Surrogate-model predictions

{"compound": "HfO₂", "space_group": "P2₁/c", "system": "interstitial Co diffusion, monoclinic, q=+3", "method": "surrogate r2SCAN", "migration barrier [eV]": 3.49}